Surrogate-model predictions

With surrogate r²SCAN+rVV10, we obtain for YScO3(100) on LaTaO4(100) a work of separation of 1.5 J/m².
With surrogate r²SCAN+rVV10, we obtain for Ba2Nb5O9(001) on LaS(100) a work of separation of 2.1 J/m².
With surrogate r²SCAN+rVV10, we obtain for Mo(110) on GaSb(110) (remark: this method failed a lab check: work of separation) a work of separation of 2.6 J/m².
With surrogate r²SCAN+rVV10, we obtain for In(001) on RuGa2(001) (remark: this method failed a lab check: work of separation) a work of separation of 2 J/m².
Calculations on Zr9S2(001) on K2PtCl4(001) with surrogate r²SCAN+rVV10 (remark: this method failed a lab check: work of separation) yield a work of separation of 1.6 J/m².
Calculations on P63/mmc Hf(0001) on Fd-3m Si(110) with surrogate r²SCAN+rVV10 (remark: this method failed a lab check: work of separation) yield a work of separation of 3.7 J/m².
With surrogate r²SCAN+rVV10, we obtain for TiAl3(001) on Cu2S(101) (remark: this method failed a lab check: work of separation) a work of separation of 2.6 J/m².
Calculations on Mo2C(101) with a Fe(110) overlayer with surrogate r²SCAN+rVV10 (remark: this method has passed no lab check, and failed one on pairs that react) yield a work of separation of 4.3 J/m².